Properties predicted by machine learning for known or invented materials:

GaAs0.9375Sb0.0625/In0.375Ga0.625P on In0.5Al0.5P(001) by ML-HSE06 + SOC (remark: this method failed a lab check) => electron barrier from the first layer into the second 0.29 eV
BaIn2Ge6As2 [P63/mmc] by ML-r2SCAN+rVV10 => formation energy -0.28 eV per atom
Nb$_2$Mo$_2$O$_{11}$ [No. 8] by ML-r²SCAN => estimated band gap 2.21 eV
Zn$_3$SeO$_6$ (10$\bar{1}$1) surface [No. 148] by ML-r2SCAN+U => surface energy 0.99 J/m²
Na$_2$InTi(PO$_4$)$_3$ [No. 9] by ML-r²SCAN => electronic permittivity 3.05
crystalline Mo$_3$AlN$_4$/amorphous HfSiO$_4$ interface, with 2 O/nm² at the interface by ML-r²SCAN (remark: a learned potential made the glass; this method failed a lab check) => effective work function 4.53 eV
Y$_8$Zn$_3$In$_4$Si [No. 129] by ML-r²SCAN => plasma frequency 2.54 eV
Ba9Ta3Tl3Te13I7Cl3 [Pnma] by ML-r2SCAN+rVV10 => hole mass 1.61 m_e
GaAl$_3$O$_6$ (001) surface [No. 6] by ML-r2SCAN+rVV10 => surface energy 1.44 J/m²
K2CdO2 [Pbcn], interstitial O by ML-r2SCAN with HSE06 band edges (remark: further charges may be stable) => transition level above valence band (0/-1) 2.05 eV
AlP0.1875Sb0.8125/In0.25Ga0.75As0.4375Sb0.5625 on GaSb(001) by ML-HSE06 + SOC (remark: this method failed a lab check) => electron barrier from the first layer into the second -0.69 eV
a-Nb$_{18.8}$Si$_{11.4}$Al$_{5.3}$O$_{38.1}$N$_{26.4}$ by ML-r2SCAN with HSE06's shift (remark: a learned potential made the glass; this method failed a lab check) => estimated Tauc gap 3.25 eV
F$\bar{4}$3m ZnTe(110)/Amm2 BaTiO$_3$(010) heterojunction by ML-r2SCAN+rVV10 with HSE06 band edges => valence offset (film less substrate) 2.84 eV
AgCuZnGeTe$_4$ [No. 82] by ML-r2SCAN+rVV10, quasi-harmonic to first order => mean linear thermal expansion at 300 K by r2SCAN 8.5 10⁻⁶/K
Na3Mn2US6 [C2/m] by ML-r²SCAN => estimated band gap 0.86 eV
LiDySn [No. 186] by ML-r²SCAN => plasma frequency 1.85 eV